Every entry in this file is a machine-learned estimate of what the listed functional would return, not a calculated or measured result. Some random noise has been added.

Question: For interstitial Al and Cr substituting for N side by side in orthorhombic Si2N2O (remark: all defects neutral), what is the pair binding energy in surrogate HSE06? Answer: 4.0 eV.
The table lists the surrogate HSE06 pairing energy (isolated neutral defects minus neutral pair, positive if bound) for interstitial Pd and the Au_In substitutional defect in adjacent positions in the In2O3 (Ia-3) lattice as about 2.1 eV.
Surrogate HSE06 puts the pair binding energy (energy of the isolated neutral defects minus that of the neutral pair) for the Pt-on-C substitution and one Au atom in an interstitial position side by side in diamond at 0.2 eV.
The surrogate HSE06 number for the binding energy (energy released when two neutral defects form a neutral pair) of a single Pd interstitial with one Br atom in place of a host N atom as its nearest neighbour in β-Si3N4 is 0.7 eV.
For a system consisting of a defect pair in bulk 2H-WSe2 with one Cl atom in place of a host Se atom next to Ti on the W sublattice, the surrogate HSE06 complex binding energy (sum of the two neutral formation energies minus that of the neutral pair) is 1.6 eV.
The binding energy (drop in energy from two distant neutral defects to one neutral pair) for the S interstitial as a nearest neighbour of the Pd_i defect in 4H-SiC, according to surrogate HSE06, is about 3.45 eV.
Method: surrogate HSE06; property: defect binding energy (pair and separate parts all uncharged, positive means bound); structure: α-Al2O3 with the Na interstitial sitting right next to the S interstitial; value: 4.3 eV.
Entry for the Ga-on-Ca substitution in the first coordination shell of the B interstitial in fluorite CaF2 (remark: all defects neutral): surrogate HSE06 pair binding energy = about 3.62 eV.
